According to ML-hybrid DFT (HSE06), the (12-1) surface of Sr₃CaIn₄Ga₄S₁₆ in No. 1 (from the bulk band edges) has an E_vac − E_VBM of 6.81 eV.

At the ML-hybrid DFT (HSE06) level, the (110) surface of AgZn₂InSe₄ in No. 82 (from the bulk band edges) shows an E_vac − E_VBM of 6.05 eV.

At the ML-DFT (r2SCAN) level, the (111) surface of zinc orthogermanate in No. 227 (from the bulk band edges) shows an E_vac − E_VBM of 5.58 eV.

At the ML-DFT (r2SCAN) level, the (103) surface of Ba₄BiPO in No. 107 (from the bulk band edges) shows an E_vac − E_VBM of 2.00 eV.

According to ML-DFT (r2SCAN), the (010) surface of Na2Li2GeO4 in P-1 (from the bulk band edges) has an E_vac − E_VBM of 4.98 eV.

At the ML-hybrid DFT (HSE06) level, the (111) surface of Ni2AlZr2N5 in P1 (from the bulk band edges) shows an E_vac − E_VBM of 4.96 eV.

According to ML-hybrid DFT (HSE06), the (10-12) surface of Ba₆GaN₅ in No. 193 (from the bulk band edges) has an E_vac − E_VBM of 2.20 eV.

According to ML-hybrid DFT (HSE06), the (100) surface of BaIn₂P₂ in No. 11 (from the bulk band edges) has an E_vac − E_VBM of 4.19 eV.

At the ML-DFT (r2SCAN) level, the (12-32) surface of LiZr2(AsO4)3 in R-3c (from the bulk band edges) shows an E_vac − E_VBM of 7.88 eV.

At the ML-hybrid DFT (HSE06) level, the (001) surface of TeP2S7 in I-42m (from the bulk band edges) shows an E_vac − E_VBM of 6.52 eV.

At the ML-hybrid DFT (HSE06) level, the (110) surface of Zn₃BeSi₂O₈ in No. 5 (from the bulk band edges) shows an E_vac − E_VBM of 8.96 eV.

According to ML-hybrid DFT (HSE06), the (001) surface of Sr2DySbO6 in P21/c (from the bulk band edges) (remark: 4f levels left out) has an E_vac − E_VBM of 5.80 eV.